These calculated values have been blurred a little, so none is exact

Crystal; System; Functional; Remark; Complex binding energy (positive if bound) for (N_O-Y_Hf)[+] from N_O[2+] + Y_Hf[−] [eV]
monoclinic HfO2; complex of substitutional N on the O site and substitutional Y on the Hf site; approximate hybrid DFT (HSE06); the host may rearrange around N_O–Y_Hf(+1); 1.07